Machine-learning estimates, not calculations

- zinc-blende InP in F-43m, Li_{In}-Zn_{In} pair: ML-HSE06 binding energy Eb (isolated defects minus complex) for neutral pair from neutral constituents 0.53 eV
- 2H-MoS₂, Sr_{Mo}-Y_{Mo} pair: ML-predicted HSE06 binding energy Eb (isolated defects minus complex) for neutral pair from neutral constituents 1.19 eV
- zincite (ZnO), Ca_{Zn}-Sn_{Zn} pair: ML-predicted HSE06 binding energy Eb (isolated defects minus complex) for (Ca_{Zn}–Sn_{Zn})• from Ca_{Zn}× + Sn_{Zn}• 0.03 eV
- alpha-SnO, P_{Sn}-W_{Sn} pair: ML-estimated HSE06 binding energy Eb (isolated defects minus complex) for (P_{Sn}–W_{Sn})••• from P_{Sn}• + W_{Sn}•• -0.11 eV
- wurtzite GaN, Sn_{Ga}-Fᵢ pair: ML-HSE06 binding energy Eb (isolated defects minus complex) for (Sn_{Ga}–Fᵢ)× from Sn_{Ga}• + Fᵢ′ 0.62 eV
- C in Fd-3m, Be on C's site next to interstitial Li: ML-HSE06 binding energy Eb (isolated defects minus complex) for (Be_{C}–Liᵢ)× from Be_{C}′ + Liᵢ• 2.87 eV
- beta-Ga₂O₃ in C2/m, Cd_{Ga}-Li_{Ga} pair: estimated HSE06 binding energy Eb (isolated defects minus complex) for neutral pair from neutral constituents 1.13 eV
- ferroelectric orthorhombic HfO₂, F_{O}-Li_{Hf} pair: surrogate HSE06 binding energy Eb (isolated defects minus complex) for (F_{O}–Li_{Hf})• from F_{O}• + Li_{Hf}× 0.71 eV
- m-ZrO₂, Hf_{Zr}-In_{Zr} pair: ML-predicted HSE06 binding energy Eb (isolated defects minus complex) for (Hf_{Zr}–In_{Zr})× from Hf_{Zr}× + In_{Zr}× -0.02 eV
- cubic Y₂O₃ in Ia-3, Cu_{Y}-K_{Y} pair: ML-estimated HSE06 binding energy Eb (isolated defects minus complex) for (Cu_{Y}–K_{Y})• from Cu_{Y}• + K_{Y}× 1.4 eV
- HfZrO₄ in Pc, K_{Hf}-Fᵢ pair, chemically ordered alloy: surrogate HSE06 binding energy Eb (isolated defects minus complex) for (K_{Hf}–Fᵢ)× from K_{Hf}× + Fᵢ× 1.65 eV
- hexagonal BN, Be_{B}-Fᵢ pair: ML-HSE06 binding energy Eb (isolated defects minus complex) for Fermi energy at the conduction band edge -0.56 eV
- InGaZnO₄ in P2/m, Sr_{Zn}-Zr_{Ga} pair, chemically ordered alloy: surrogate HSE06 binding energy Eb (isolated defects minus complex) for (Sr_{Zn}–Zr_{Ga})• from Sr_{Zn}× + Zr_{Ga}• 0.12 eV
- Si2N2O in Cmc21, Ba on Si's site next to interstitial O: ML-estimated HSE06 binding energy Eb (isolated defects minus complex) for (Ba_{Si}–Oᵢ)× from Ba_{Si}× + Oᵢ× 1.7 eV
- θ-Al₂O₃, Liᵢ-Liᵢ pair: ML-predicted HSE06 binding energy Eb (isolated defects minus complex) for neutral pair from neutral constituents 1.87 eV
- beta-Si₃N₄, Y_{Si}-Zr_{Si} pair: ML-HSE06 binding energy Eb (isolated defects minus complex) for (Y_{Si}–Zr_{Si})′′ from Y_{Si}′ + Zr_{Si}′ -0.31 eV
- wurtzite AlN, O_{N}-Feᵢ pair: surrogate HSE06 binding energy Eb (isolated defects minus complex) for neutral pair from neutral constituents 0.75 eV
- zinc-blende GaP in F-43m, Se on P's site next to interstitial vanadium (V, which isn't a vacancy): ML-HSE06 binding energy Eb (isolated defects minus complex) for neutral pair from neutral constituents 0.4 eV
- tetragonal SrTiO₃ in I4/mcm, C_{Ti}-V_{Sr} pair: ML-estimated HSE06 binding energy Eb (isolated defects minus complex) for (C_{Ti}–V_{Sr})× from C_{Ti}× + V_{Sr}× 0.53 eV
- c-Si, Mg_{Si}-P_{Si} pair: ML-HSE06 binding energy Eb (isolated defects minus complex) for (Mg_{Si}–P_{Si})′ from Mg_{Si}′′ + P_{Si}• 1.49 eV
- hexagonal La₂O₃, N_{O}-Re_{La} pair: ML-predicted HSE06 binding energy Eb (isolated defects minus complex) for neutral pair from neutral constituents 2.47 eV
- bixbyite In₂O₃, Hf_{In}-Na_{In} pair: ML-estimated HSE06 binding energy Eb (isolated defects minus complex) for (Hf_{In}–Na_{In})× from Hf_{In}• + Na_{In}′ 0.69 eV
- zinc-blende SiGe, Ga_{Ge}-Coᵢ pair, chemically ordered alloy: ML-estimated HSE06 binding energy Eb (isolated defects minus complex) for (Ga_{Ge}–Coᵢ)× from Ga_{Ge}′ + Coᵢ• 0.51 eV
- 2H-WS₂ in P6₃/mmc, S_{W}-Fᵢ pair: estimated HSE06 binding energy Eb (isolated defects minus complex) for neutral pair from neutral constituents 0.27 eV